Properties predicted by machine learning for known or invented materials

We ran ML-HSE06 hybrid DFT on an O substitutional on F (OF) in rhombohedral Cs2LiAl3F12 [R-3m] (remark: further charges may be stable) and found that its (0/-) thermodynamic transition level above the valence band edge is 4.01 eV. When a W substitutional on Sb (WSb) in rhombohedral antimony(III) iodide [R-3] is calculated with ML-DD-RSH-CAM (remark: further charges may be stable), the (0/-) thermodynamic transition level above the valence band edge is 2.01 eV. We ran ML-DD-RSH-CAM on Pm on K's site in K2Bi2O7 [Imma] (remark: further charges may be stable; 4f levels left out) and found that its (0/-) thermodynamic transition level above the valence band edge is 3.13 eV. When a N substitutional on Se (NSe) in monoclinic TeSe5 [C2] is calculated with ML-DD-RSH-CAM (remark: further charges may be stable), the (0/-) thermodynamic transition level above the valence band edge is 0.56 eV.